A machine-learned model estimated all of the following values to approximate the stated functional; they are not calculations or measurements. Some random noise has been added.

ML-r2SCAN segregation energy (best interface site versus semiconductor bulk, negative values favour pile-up) for one In atom in place of a host Si atom at the junction of V5Si3 (relaxed from COD 1539602) and SiGe(001) (remark: an idealized interface): -0.07 eV.
For reference, the ML-r2SCAN interfacial segregation energy for an interface between Mo (bcc) and Ge(001) containing the Ni interstitial (remark: an idealized interface) is -1.8 eV.
For the interface segregation energy (referenced to the dopant inside the semiconductor, negative if the best interface site attracts it) of a substitutional B atom sitting between the TaRh3 film and the SiGe(001) surface (remark: an idealized interface), ML-r2SCAN yields -0.6 eV.
In ML-r2SCAN, the segregation energy (dopant energy at the best interface site minus that inside the semiconductor) associated with Be at a site normally held by Si sitting between the NbCr2 (relaxed from COD 1524739) film and the Si(001) surface (remark: an idealized interface) is about -2.00 eV.
